Machine-learning estimates, not calculations

Compound & Method & Remark & Result \\
\hline
film of P-3m1 Ta$_2$C(0001) on Pna2$_1$ ZnSiN$_2$(010) & ML-estimated r2SCAN+rVV10 & this method failed a lab check: work of separation & separation work 3.41 J m⁻² \\
film of Fm-3m Pd(111) on Pnma PtGe(011) & ML-estimated r2SCAN+rVV10 & - & separation work 3.13 J m⁻² \\
AgMg(110)/Pd$_2$Si(0001) (Fe2P type) & ML-estimated r2SCAN+rVV10 & this method has passed no lab check, and failed one on pairs that react & ideal work of separation (W$_{sep}$) 2.4 J m⁻² \\
film of Pm-3m VRh$_3$(100) on Pnma PtSi(100) & ML-estimated r2SCAN+rVV10 & - & separation work 4.21 J m⁻² \\
film of Pnma SrZnO$_2$(001) on R-3m Al$_4$C$_3$(0001) & ML-estimated r2SCAN+rVV10 & - & separation work 1.83 J m⁻² \\
Pm-3m ThTe(111) on Fm-3m Ir2P(110) & ML-estimated r2SCAN+rVV10 & - & separation work 3.5 J m⁻² \\
Im-3m Cs(110) on I41/a CaMoO4(001) & ML-estimated r2SCAN+rVV10 & this method failed a lab check: work of separation & separation work 0.65 J m⁻² \\
Pm-3m HfIr3(100) on Pm-3m LaAlO3(100) & ML-estimated r2SCAN+rVV10 & this method failed a lab check: work of separation & separation work 2.96 J m⁻² \\
film of Pm-3m TiRu(111) on P-6m2 MoC(11-20) & ML-estimated r2SCAN+rVV10 & - & separation work 4.4 J m⁻² \\
R-3m HgIn(11-20) on R-3m Cs2O(0001) & ML-estimated r2SCAN+rVV10 & this method failed a lab check: work of separation & separation work 0.46 J m⁻² \\
film of P6$_3$/mmc Cd(0001) on F-43m CdTe(111)A & ML-estimated r2SCAN+rVV10 & this method failed a lab check: work of separation & separation work 0.5 J m⁻² \\
film of P4$_2$/mnm IrO$_2$(100) on Cc Cu$_2$SiSe$_3$(010) & ML-estimated r2SCAN+rVV10 & this method failed a lab check: work of separation & separation work 1.71 J m⁻² \\
P63/mmc Li3As(10-10) on C2/m Ga4GeO8(20-1) & ML-estimated r2SCAN+rVV10 & - & separation work 0.83 J m⁻² \\
film of I4/mmm VNi$_3$(101) on R-3m KPrO$_2$(10-14) & ML-estimated r2SCAN+rVV10 & this method failed a lab check: work of separation & separation work 1.3 J m⁻² \\
F-43m ScNiBi(110) on P6/mmm Li3N(10-10) & ML-estimated r2SCAN+rVV10 & - & separation work 1.32 J m⁻² \\
film of Cmcm LaRh(010) on R-3c Al$_2$O$_3$(0001) & ML-estimated r2SCAN+rVV10 & this method failed a lab check: work of separation & separation work 2.27 J m⁻² \\
film of Im-3m Ir$_3$Ge$_7$(100) on Im-3m Fe(100) & ML-estimated r2SCAN+rVV10 & - & separation work 3.95 J m⁻² \\
film of Cmcm HfGe$_2$(010) on Fm-3m Al(110) & ML-estimated r2SCAN+rVV10 & - & separation work 2.08 J m⁻² \\
film of R-3 CrI$_3$(0001) on P4$_2$/mmc PtS(100) & ML-estimated r2SCAN+rVV10 & - & separation work 0.67 J m⁻² \\
film of I4/mcm Fe$_2$B(211) on Cmcm LaRh(010) & ML-estimated r2SCAN+rVV10 & - & separation work 2.46 J m⁻² \\
P63/mmc Pt2Si3(0001) on P63/mmc Ho(0001) & ML-estimated r2SCAN+rVV10 & - & separation work 3.64 J m⁻² \\
film of Pm-3m SrMg(110) on P2$_1$2$_1$2$_1$ BaSiO$_3$(001) & ML-estimated r2SCAN+rVV10 & this method failed a lab check: work of separation & separation work 0.73 J m⁻² \\
Cu(111)/MoSi$_2$(101) (molybdenum disilicide type) & ML-estimated r2SCAN+rVV10 & this method has passed no lab check, and failed one on pairs that react & ideal work of separation (W$_{sep}$) 3.49 J m⁻² \\
film of P-6m2 MoP(10-10) on R-3m NaYS$_2$(0001) & ML-estimated r2SCAN+rVV10 & this method failed a lab check: work of separation & separation work 0.39 J m⁻² \\
film of I4/mcm CoSn$_2$(110) on P6$_3$/mmc GaS(0001) & ML-estimated r2SCAN+rVV10 & this method failed a lab check: work of separation & separation work 0.28 J m⁻² \\
film of F-43m HfPdSn(110) on Pnma MoO$_3$(100) & ML-estimated r2SCAN+rVV10 & - & separation work 2.01 J m⁻² \\
film of P6$_3$mc GaN(10-10) on I-42d MgGeAs$_2$(100) & ML-estimated r2SCAN+rVV10 & - & separation work 1.5 J m⁻² \\
CuPd(110)/MoN(0001) (δ-MoN type) & ML-estimated r2SCAN+rVV10 & this method has passed no lab check, and failed one on pairs that react & ideal work of separation (W$_{sep}$) 2.64 J m⁻² \\
film of P4/mmm FePt(100) on Fm-3m TaC(100) & ML-estimated r2SCAN+rVV10 & - & separation work 3.26 J m⁻² \\
film of Pnnm CrB$_4$(101) on P4/nmm ZrSiSe(001) & ML-estimated r2SCAN+rVV10 & - & separation work 0.78 J m⁻² \\
P63/mmc Cd(10-10) on I4/m Zr5Te4(110) & ML-estimated r2SCAN+rVV10 & - & separation work 0.94 J m⁻² \\
film of P6/mmm CoSn(20-21) on P4/mmm FeNi(001) & ML-estimated r2SCAN+rVV10 & - & separation work 3.46 J m⁻² \\